compound & symmetry & theory & resistivity times mean free path along worst axis [×10⁻¹⁶ Ω m²] \\
\hline
SrAgPd$_{2}$Ga & I$\bar{4}$m2 & ML-r2SCAN meta-GGA & 18 \\